Rough figures, taken from calculations and perturbed at random

When a nearest-neighbor pair of interstitial N and Sn substituting for Hf in monoclinic HfO2 (P21/c) is calculated with approximate HSE06, the energy of the +3/+2 transition above the valence band top is 0.8 eV.